Machine-learning estimates, not calculations

[ML-HSE06] monoclinic ZrO2, single Ba atom replacing Zr directly beside Mg occupying one Zr site: binding energy (attraction positive) for Ba_Zr(0) + Mg_Zr(-2) → Ba_Zr–Mg_Zr(-2) = 1.54 eV